Estimates for ideal, clean interfaces

Formula  Functional  Remark  Work of separation [J/m²]
HfRu(110) (Pm-3m)/CeO2(111) (Fm-3m) interface  surrogate r2SCAN+rVV10  this method failed a lab check: work of separation  2.57
I41md TaAs(001) on Pnma YCuS2(100)  surrogate r2SCAN+rVV10  this method failed a lab check: work of separation  1.84
LaPd3(110) (Pm-3m)/NdB6(111) (Pm-3m) interface  surrogate r2SCAN+rVV10  -  2.44
TaB(111) (Cmcm)/Cu2GeTe3(010) (Imm2) interface  surrogate r2SCAN+rVV10  -  1.9
FeCo(110) (Pm-3m)/K2PdCl4(001) (P4/mmm) interface  surrogate r2SCAN+rVV10  this method failed a lab check: work of separation  0.31
YAg(111) (Pm-3m)/Cu3Au(100) (Pm-3m) interface  surrogate r2SCAN+rVV10  -  3.15
P4/mbm YB4(001) on Fm-3m TbN(100)  surrogate r2SCAN+rVV10  this method failed a lab check: work of separation  3.17
film of V(110) on WSi-ended W5Si3(110)  surrogate r2SCAN+rVV10  this method has passed no lab check, and failed one on pairs that react  5.37
Pm-3m LaZn(110) on Fd-3m LaRh2(100)  surrogate r2SCAN+rVV10  -  2.77
CaZrO3(001) (Pnma)/Si3N4(10-10) (P31c) interface  surrogate r2SCAN+rVV10  -  4.01
BaNb4O6(100) (P4/mmm)/AgGaSe2(110) (I-42d) interface  surrogate r2SCAN+rVV10  this method failed a lab check: work of separation  1.52
P63/mmc Ti2GaC(0001) on Pmmn Ag3Sn(100)  surrogate r2SCAN+rVV10  -  3.59
CuAu3(110) (Pm-3m)/NbB2(0001) (P6/mmm) interface  surrogate r2SCAN+rVV10  -  3.85
Mn2Au(110) (I4/mmm)/CuAu3(111) (Pm-3m) interface  surrogate r2SCAN+rVV10  -  2.61
Pd3Sn(111) (Pm-3m)/Ti2O3(0001) (R-3c) interface  surrogate r2SCAN+rVV10  -  2.2
Rh(110) (Fm-3m)/NdMg2(111) (Fd-3m) interface  surrogate r2SCAN+rVV10  -  4.28
CdF2(111) (Fm-3m)/Si(100) (Fd-3m) interface  surrogate r2SCAN+rVV10  -  1.31
Pmc21 AlGaN2(100) [wurtzite (11-20)] on Pnma K2SO4(100)  surrogate r2SCAN+rVV10  -  0.64
KLaTe2(0001) (R-3m)/PbTe(111) (Fm-3m) interface  surrogate r2SCAN+rVV10  -  0.84
LaSn3(111) (Pm-3m)/BaMoO4(101) (I41/a) interface  surrogate r2SCAN+rVV10  this method failed a lab check: work of separation  0.58
BaNb4O6(001) (P4/mmm)/YPd3(100) (Pm-3m) interface  surrogate r2SCAN+rVV10  -  2.41
NbIr3(111) (Pm-3m)/SrMg2Bi2(0001) (P-3m1) interface  surrogate r2SCAN+rVV10  this method failed a lab check: work of separation  2.12
TiAl(001) (P4/mmm)/CaS(100) (Fm-3m) interface  surrogate r2SCAN+rVV10  this method failed a lab check: work of separation  1.5
P6/mmm TaB2(10-12) on Pnnm CaBr2(010)  surrogate r2SCAN+rVV10  this method failed a lab check: work of separation  0.78
RuO2(100) (P42/mnm)/Cr3C(011) (Pnma) interface  surrogate r2SCAN+rVV10  -  4.93
P4132 Ta3Al2C(100) on P-421c Pd4S(001)  surrogate r2SCAN+rVV10  -  4.97
Ta2B(001) (I4/mcm)/NaBr(100) (Fm-3m) interface  surrogate r2SCAN+rVV10  this method failed a lab check: work of separation  0.49
TaN(100) (Fm-3m)/Nb6C5(021) (C2/m) interface  surrogate r2SCAN+rVV10  -  2.75
Cu3Au(100) (Pm-3m)/MgS(100) (Fm-3m) interface  surrogate r2SCAN+rVV10  this method failed a lab check: work of separation  1.09
BaSb2O6(10-12) (P-31m)/ZrO2(100) (P42/nmc) interface  surrogate r2SCAN+rVV10  -  2
FeSi(110) (P213)/K2Se(110) (Fm-3m) interface  surrogate r2SCAN+rVV10  -  0.87
Sb2Te(0001) (P-3m1)/Al(111) (Fm-3m) interface  surrogate r2SCAN+rVV10  -  0.7